Estimates for ideal, clean interfaces

1. Pb(111) grown on LaB6(111): surrogate r2SCAN+rVV10 interfacial work of separation 0.93 J m⁻²
2. P4/mbm Ta3B2(100) on Fd-3m TiW(100) [bcc (100)]: surrogate r2SCAN+rVV10 interfacial work of separation 5.64 J m⁻²
3. Pnma Nb2C(100) on Pmn21 Cu2CdSiS4(010): surrogate r2SCAN+rVV10 (remark: this method failed a lab check: work of separation) interfacial work of separation 2.16 J m⁻²
4. Rb2O(110) grown on AlAs(110): surrogate r2SCAN+rVV10 interfacial work of separation 1.22 J m⁻²
5. I4/mmm La2BiO2(101) on P-3m1 SrMg2As2(0001): surrogate r2SCAN+rVV10 (remark: this method failed a lab check: work of separation) interfacial work of separation 1 J m⁻²
6. ThRh3(111) grown on Nb5Ge3(110): surrogate r2SCAN+rVV10 interfacial work of separation 4.17 J m⁻²
7. Zr2Se(010) grown on GaGeTe(0001): surrogate r2SCAN+rVV10 (remark: this method failed a lab check: work of separation) interfacial work of separation 1.32 J m⁻²
8. I-4 Ni3P(110) on R-3m KPrS2(10-14): surrogate r2SCAN+rVV10 (remark: this method failed a lab check: work of separation) interfacial work of separation 0.98 J m⁻²
9. Er(10-11) grown on Zr5Al3C(10-11): surrogate r2SCAN+rVV10 interfacial work of separation 2.95 J m⁻²
10. Ag2F(01-11) grown on MgPd(110): surrogate r2SCAN+rVV10 interfacial work of separation 2.14 J m⁻²
11. AgScO2(0001) grown on Ag2SiS3(10-1): surrogate r2SCAN+rVV10 interfacial work of separation 0.94 J m⁻²
12. tetragonal BaTiO3(100) grown on SrZn2As2(10-11): surrogate r2SCAN+rVV10 interfacial work of separation 1.22 J m⁻²
13. R-3m PtCoO2(0001) on I4/mmm TaNi2(001): surrogate r2SCAN+rVV10 interfacial work of separation 5.77 J m⁻²
14. Ge2ON2(110) grown on Ca2GeO4(010): surrogate r2SCAN+rVV10 interfacial work of separation 1.98 J m⁻²
15. Ta3Al2C(100) grown on TiW(100) [bcc (100)]: surrogate r2SCAN+rVV10 interfacial work of separation 5.49 J m⁻²
16. P4132 Nb3Al2C(100) on I4/mmm Ba4As2O(001): surrogate r2SCAN+rVV10 (remark: this method failed a lab check: work of separation) interfacial work of separation 1.93 J m⁻²